- PdSnS4 in R-3m, (01-15) surface: ML-r²SCAN+rVV10 surface energy 0.6 J/m2
- zirconium disilicide(111) in Fddd: ML-r²SCAN+rVV10 surface energy 1.7 J/m2
- AuSrBaN(01-12) in R3m: ML-DFT-r2SCAN surface energy 0.4 J/m2
- VLi₇As₄(20-1) in C2/c: ML-r²SCAN+rVV10 surface energy 0.5 J/m2
- CsCdAlTe3 in C2221, (010) surface: ML-r²SCAN+rVV10 surface energy 0.3 J/m2
- HHgSeI(110) in Pmma: ML-r²SCAN+rVV10 surface energy 0.2 J/m2
- Ba7CaPt8Cr8O48 in P312, (0001) surface: ML-DFT-r2SCAN surface energy 0.6 J/m2
- Cs2MnZn2O4 in P-4, (110) surface: ML-DFT-r2SCAN surface energy 0.4 J/m2
- Al₄ScNd(33-1) in Cc: ML-DFT-r2SCAN surface energy 1.3 J/m2
- Co3Sb in Pmmn, (010) surface: ML-DFT-r2SCAN surface energy 0.8 J/m2
- Ga₁₂CoGe₅O₂₄(010) in P1: ML-DFT-r2SCAN surface energy 0.8 J/m2
- HgZn₄Al₅(110) in Pmmm: ML-DFT-r2SCAN surface energy 0.7 J/m2